These calculated values have been blurred a little, so none is exact

approximate HSE06 predicts that an O_i interstitial in α-Al2O3 has a charge transition level (+1/0) below the conduction band minimum of 6.86 eV. approximate HSE06 predicts that W on Hf's site next to a vacancy of O in Hf0.5Zr0.5O2 in hafnia's polar orthorhombic form, with Hf and Zr in alternate (001) planes (remark: some electrons of W_Hf–v_O(-3) may be the host's own; some electrons of W_Hf–v_O(-4) may be the host's own) has a ε(-3/-4) above the valence band maximum of 5.36 eV. approximate HSE06 predicts that a complex of arsenic in place of one silicon atom and an As_Si substitution in zinc-blende SiGe in F-43m (an ordered alloy) (remark: As_Si–As_Si can rearrange into a lower defect) has a pair binding energy (As_Si(+1) + As_Si(+1) + e⁻ → As_Si–As_Si(+1)) of 0.29 eV. approximate HSE06 predicts that the C vacancy in the first coordination shell of B at a site normally held by C in C in Fd-3m has a transition level above valence band (+1/0) of 1.14 eV.